body-centered cubic V (110)/cubic ZnS (100) | ML-r2SCAN+rVV10 with HSE06 band edges (remark: this method failed a lab check) | barrier height Φ$_{Bn}$: 1.50 eV
cubic NiAl (111)/rhombohedral MgAl$_{2}$Se$_{4}$ (0001) | ML-r2SCAN+rVV10 with HSE06 band edges (remark: this method failed a lab check) | barrier height Φ$_{Bn}$: 0.19 eV
tetragonal Mo$_{3}$B$_{2}$ (100)/orthorhombic AlInN$_{2}$ (100) [wurtzite (11-20)] | ML-r2SCAN+rVV10 with HSE06 band edges (remark: this method failed a lab check) | barrier height Φ$_{Bn}$: 0.38 eV
3C-Ag (100)/monoclinic B$_{4}$C (010) | ML-r2SCAN+rVV10 with HSE06 band edges (remark: this method failed a lab check) | barrier height Φ$_{Bn}$: 2.38 eV
hexagonal ZrB$_{2}$ (10-11)/hexagonal MoSe$_{2}$ (0001) | ML-r2SCAN+rVV10 with HSE06 band edges (remark: this method failed a lab check) | barrier height Φ$_{Bn}$: 0.44 eV
face-centered cubic Pt (100)/orthorhombic Al$_{2}$TiO$_{5}$ (010) | ML-r2SCAN+rVV10 with HSE06 band edges (remark: this method failed a lab check) | barrier height Φ$_{Bn}$: 1.10 eV
I4/mmm ZrH2(101) on I-42d CuInTe2(110) | ML-r2SCAN+rVV10 with HSE06 band edges (remark: this method failed a lab check) | barrier height Φ$_{Bn}$: 0.20 eV
I41md NbP(001) on Fm-3m Na2S(110), fit 3 | ML-r2SCAN+rVV10 with HSE06 band edges (remark: this method failed a lab check) | barrier height Φ$_{Bn}$: 0.36 eV
cubic TiC (100)/β-BeO$_{2}$H$_{2}$ (101), coincidence cell 2 | ML-r2SCAN+rVV10 with HSE06 band edges (remark: this method failed a lab check) | barrier height Φ$_{Bn}$: 2.85 eV
cubic SrPd$_{2}$ (100)/cubic ZrO$_{2}$ (110) | ML-r2SCAN+rVV10 with HSE06 band edges (remark: this method failed a lab check) | barrier height Φ$_{Bn}$: 1.29 eV
cubic RhSi (100)/matlockite-type CaHBr (001) | ML-r2SCAN+rVV10 with HSE06 band edges (remark: this method failed a lab check) | barrier height Φ$_{Bn}$: 1.56 eV
tetragonal HfSiS (001)/antifluorite Na$_{2}$O (111) | ML-r2SCAN+rVV10 with HSE06 band edges (remark: this method failed a lab check) | barrier height Φ$_{Bn}$: 2.80 eV
cubic LaNi$_{2}$ (100)/cubic Cu$_{3}$NbS$_{4}$ (110) | ML-r2SCAN+rVV10 with HSE06 band edges (remark: this method failed a lab check) | barrier height Φ$_{Bn}$: 0.66 eV
cubic TaN (100)/GdCuOSe (100) (P4/nmm), coincidence cell 4 | ML-r2SCAN+rVV10 with HSE06 band edges (remark: this method failed a lab check; 4f levels left out) | barrier height Φ$_{Bn}$: 0.83 eV
I41/amd Mo2N(100) on Fd-3m C(110), fit 2 | ML-r2SCAN+rVV10 with HSE06 band edges (remark: this method failed a lab check) | barrier height Φ$_{Bn}$: 4.38 eV
body-centered cubic Nb (100)/orthorhombic Ba$_{2}$PdF$_{6}$ (100) | ML-r2SCAN+rVV10 with HSE06 band edges (remark: this method failed a lab check) | barrier height Φ$_{Bn}$: 1.11 eV